A machine-learned model estimated all of the following values to approximate the stated functional; they are not calculations or measurements. Some random noise has been added.

With the surrogate HSE06 functional, the neutral-pair binding energy for a single Cl atom replacing P adjacent to substitutional F on the P site in GaP (F-43m) works out to 1.3 eV.
For a layer of Sn(100) on a substrate of TiSi2(010) (C54 structure) with a sheet density of 1.3e15 Si atoms per cm² sandwiched between them (remark: this method has passed no lab check, and failed one on pairs that react), the relaxed separation energy per unit area expected from surrogate r2SCAN+rVV10 is about 1.2 J/m2.
Within the surrogate r2SCAN+rVV10 approximation, the interfacial work of separation for an overlayer of Ir(111) on LaPO4(001) (monazite structure) with 3.3e14 atoms/cm² of H at the buried interface (remark: this method failed a lab check: a work of adhesion's change between two substrates) takes the value about 0.8 J/m².
The interfacial work of separation for the Ni(111)/polar orthorhombic hafnia-type ZrO2(100) stack with an amount of H equivalent to 0.40 ML between the layers (remark: this method failed a lab check: a work of adhesion's change between two substrates), according to surrogate r2SCAN+rVV10, is 1.1 J/m².
Going by surrogate HSE06, the pair dissociation energy (energy needed to split the neutral pair into isolated neutral defects) for W occupying one Ga site and Ti at an interstitial site side by side in wurtzite GaN should be 0.65 eV.
The predicted work of separation after relaxation for the K(110)/N-ended ε-Fe2N-type Ta2N(0001) interface after the addition of 5.0e14 O atoms per square centimetre (remark: not checked against measurements), using surrogate r2SCAN, is 1.03 J/m².
[surrogate r2SCAN] The interfacial segregation energy for interstitial Cr where BaGe (relaxed from COD 2311050) meets Si(111) (remark: an idealized interface) is -0.9 eV.
Within the surrogate r2SCAN+rVV10 approximation, the relaxed adhesion energy (work per area to split the interface, minimized over which surface keeps the impurity) for CuPd(110) on WO3(010) (monoclinic tungsten trioxide structure) with S at a coverage of 3/4 ML trapped beneath the film (remark: this method failed a lab check: a work of adhesion's change between two substrates) takes the value 0.52 J/m2.
Surrogate r2SCAN puts the energy of segregation (dopant at the optimal interface site minus dopant in the semiconductor) for Ge on the Si sublattice at the interface of Si(001) with an overlayer of Sc5Sn3 (remark: an idealized interface) at -0.4 eV.
The surrogate r2SCAN segregation energy (negative when the best interface site is more stable than a site inside the semiconductor) for Sn on the Si sublattice at the boundary between Si(110) and a film of Re (hcp) (remark: an idealized interface) is about -0.4 eV.
System: Ir(111) deposited over 5.1 O atoms per square nanometre on corundum-type In2O3(0001) (remark: not checked against measurements); functional: surrogate r2SCAN; work of separation (relaxed separated slabs minus the joined interface, per unit area, with the impurity on its preferred side): 0.3 J/m2.
For a complex of a single P atom replacing O and interstitial F at nearest-neighbour separation in litharge-type SnO (remark: all defects neutral), the defect-defect binding energy expected from surrogate HSE06 is 0.74 eV.
When a single Ta interstitial at the Si(110) face beneath a layer of TiPt8 (relaxed from COD 1522696) (remark: an idealized interface) is treated with surrogate r2SCAN, the minimum segregation energy (interface minus semiconductor interior, at the most favourable site) is -1.80 eV.
This section concerns Ag(001) bonded to delafossite-type PdCoO2(01-12) with 12.8 atoms of C per square nanometre in between (remark: not checked against measurements), whose work of separation after relaxation in surrogate r2SCAN is 0.60 J/m2.
Surrogate r2SCAN puts the interfacial dopant segregation energy for the N interstitial at the HfRu (relaxed from COD 1538250)/Si(110) interface (remark: an idealized interface) at about -3.0 eV.
Note on Al(111)/B-ended aluminium diboride-type VB2(0001) with 0.89 ML of N between film and substrate (remark: not checked against measurements): relaxed work of adhesion with surrogate r2SCAN is 1.0 J/m2.
In the case of NbC on SiGe(110) with the Cu interstitial at the interface (remark: an idealized interface), the interfacial dopant segregation energy from surrogate r2SCAN is -1.75 eV.
